# Approximate values from a learned model for possibly hypothetical materials (not calculations)

| Compound | Symmetry | Method | Predicted lowest direct bandgap [eV] |
|---|---|---|---|
| PtInS<sub>4</sub> | P-1, no. 2 | ML-r2SCAN+rVV10 | 0.8 |